Surrogate-model predictions for real and hypothetical materials (not calculations).

When Pd6AlIn in P4/mmm is calculated with ML-r2SCAN, the real relative permittivity (n² − k²) at 633 nm is -5.1. We ran ML-r2SCAN on Rh3AuGa2 in P4/mmm and found that its real relative permittivity (n² − k²) at 633 nm is -1.3.